Predictions of a model fitted to DFT for known or invented materials (not calculations).

We ran ML-r²SCAN on a (001)-oriented surface of triclinic Ta3O4N (space group P-1, triclinic) and found that its work function φ is 4.13 eV.
We ran ML-r²SCAN+D3 on As23Ge14Se58Te5 glass (remark: a learned potential made the glass) and found that its energy of formation per atom is -0.08 eV per atom.
We ran ML-r²SCAN on La8CN3 (space group C2/m) and found that its bulk modulus B_0 is 41.0 GPa.
We ran ML-r²SCAN on non-crystalline Cu77Y18Si5 (remark: a learned potential made the glass) and found that its ρ is 7.37 g/cc.
We ran ML-DD-RSH-CAM on N vacancy in GaN (space group P63mc) (remark: further charges may be stable) and found that its transition level ε(0/-) measured from the VBM is 3.75 eV.
When trigonal Rb3Y(BO3)2 (space group P-3m1, trigonal) is calculated with ML-r²SCAN+rVV10, the formation energy from the elements is -2.70 eV per atom.
When tetragonal Mn3Cr4FeB32 (space group P42nm, tetragonal) is calculated with ML-r²SCAN, the predicted band gap is 0.00 eV.
When tetragonal Ba3Ca3Cd3Ge6As14 (space group I-4, tetragonal) is calculated with ML-r²SCAN+rVV10, the bulk modulus B_0 is 48.6 GPa.
When a tetragonal Y2BiO2(103)/trigonal AgScSe2(0001) junction is calculated with ML-r²SCAN+rVV10 (remark: this method failed a lab check), the ideal work of separation is 1.07 J/m².
When triclinic LiSi6Ge3B21 (space group P-1, triclinic) is calculated with ML-r²SCAN, the ε(0) is 14.1.
When a (110)-oriented surface of monoclinic MgAlSiN3 (space group Cc, monoclinic) is calculated with ML-r²SCAN, the E_vac − E_VBM is 5.19 eV.
We ran ML-r²SCAN on rhombohedral Ni4ZnGe3 (space group R3, rhombohedral) and found that its modulus of elasticity in shear is 51 GPa.
We ran ML-GGA-PBEsol on a (102)-oriented surface of tetragonal CeRu4Sn6 (space group I-42m, tetragonal) and found that its work function φ is 4.21 eV.
We ran ML-r²SCAN on a (010)-oriented surface of orthorhombic MgIrIn2 (space group Cmcm, orthorhombic) and found that its work function φ is 3.55 eV.
We ran ML-r²SCAN on orthorhombic Er3Co4Al4 (space group Immm, orthorhombic) and found that its bulk modulus B_0 is 98 GPa.
We ran ML-HSEsol on orthorhombic Sc7In6Cu3Se6S12 (space group Cmcm, orthorhombic) and found that its ε(0) is 22.3.